Machine-learning estimates for materials that may not exist (not calculations)

formula & space group & system & theory & remark & result \\
\hline
cubic CrO$_{3}$ & I23, cubic & - & ML-r²SCAN+U & - & enthalpy of formation -1.48 eV atom⁻¹ \\
trigonal MnAl$_{5}$Si$_{3}$Se$_{3}$S$_{4}$ & P31m, trigonal & - & ML-r²SCAN+D4 & - & estimated band gap 0.47 eV \\
Pnma GeS(001) on P2/c ScTaO4(11-1) & - & - & ML-r²SCAN+rVV10 with HSE06 band edges & - & valence-band offset (GeS minus ScTaO$_{4}$) 3.28 eV \\
monoclinic TlCrP$_{2}$S$_{7}$ & C2, monoclinic & (1 0 0) face & ML-r2SCAN & - & ionization energy 6.02 eV \\
orthorhombic ordered Sr$_{0.5}$Ca$_{1.5}$Ge & Pmc2$_{1}$, orthorhombic & lanthanum incorporated on the strontium sublattice (La$_\text{Sr}$) & ML-r²SCAN with HSE06 band edges & further charges may be stable & (0/1+) level relative to the valence band maximum 0.81 eV \\
monoclinic ZrHfTiRu$_{3}$ & C2/m, monoclinic & (2 0 $\bar{1}$) face & ML-r2SCAN & - & E$_{ad}$ of S using r²SCAN -3.12 eV \\
ZnCdSe (Zn fraction 0.4375)/CdS heterojunction, pseudomorphic on InP(110) & - & - & ML-HSE06 + SOC & this method failed a lab check & valence-band offset (Zn$_{0.4375}$Cd$_{0.5625}$Se minus CdS) 0.56 eV \\
monolayer GaTe on Y(10-10) & - & - & ML-r²SCAN+rVV10 with HSE06 band edges & this method failed a lab check & Φ$_{Bn}$ 1.23 eV \\
CaGe/diamond (111) interface & - & - & ML-r²SCAN with HSE06 band edges & this method failed a lab check & Φ$_{Bn}$ 3.94 eV \\
hexagonal Cr$_{3}$Sn$_{2}$Ge & P6$_{3}$/mmc, hexagonal & tin–chromium anti-site defect pair, charge: 0 & ML-r2SCAN & - & defect formation energy E$_{form}$ of a closely spaced antisite pair 1.62 eV \\
a-Sr-Al-Si-O (cation ratio Sr:Al:Si = 45:33:22) & - & - & ML-r²SCAN+rVV10 & a learned potential made the glass & Young's modulus E 70 GPa \\
LaNi2B & P6222 & (11-21) surface & ML-r2SCAN & - & WF 3.16 eV \\
MnNi2MoF11 & P42/mnm & - & ML-r²SCAN+U and HSE06 & - & static dielectric constant ε$_{0}$ 6.30 \\
a-Hf$_{23.6}$La$_{15.8}$O$_{40}$N$_{20.6}$ & - & - & ML-r²SCAN+rVV10 & a learned potential made the glass & mass density 8.18 g/cm^3 \\
trigonal Tm$_{6}$SO$_{12}$ & P$\bar{3}$, trigonal & - & ML-r²SCAN+rVV10 & 4f levels left out & estimated band gap 3.93 eV \\
amorphous arsenic-antimony-tellurium-selenium (10 at.% As, 24 at.% Sb, 47 at.% Te and 19 at.% Se) & - & - & ML-r²SCAN with HSE06's shift & a learned potential made the glass; this method failed a lab check & estimated Tauc gap 0.74 eV \\